SrPbHg2F8 [I-4m2], neutral Hg vacancy, Hg-rich by ML-DFT-r2SCAN => defect formation energy 3.87 eV
Pd$_5$GeSi [P4/mmm, No. 123], neutral Pd-site vacancy, Pd-rich regime by ML-DFT-r2SCAN => defect formation energy 1.50 eV
Ca$_3$Ni$_6$Zn$_2$ [Im-3m, No. 229], neutral Zn-site vacancy, Zn-rich regime by ML-DFT-r2SCAN => defect formation energy 1.67 eV
SrY2Se3 [Immm], neutral Y vacancy, Y-rich by ML-r2SCAN+rVV10 => defect formation energy 0.84 eV
RaSc$_2$O$_2$ [I4/mmm, No. 139], neutral O-site vacancy, O-rich regime by ML-r2SCAN+rVV10 => defect formation energy 6.81 eV
CaSn$_2$Se$_5$ [Pccn, No. 56], neutral Se-site vacancy, Se-rich regime by ML-r2SCAN+rVV10 => defect formation energy 1.16 eV
MgCuGe [Pnma, No. 62], neutral Mg-site vacancy, Mg-rich regime by ML-DFT-r2SCAN => defect formation energy 1.46 eV
InSnH$_2$ [R-3m, No. 166], neutral H-site vacancy, H-rich regime by ML-DFT-r2SCAN => defect formation energy 0.06 eV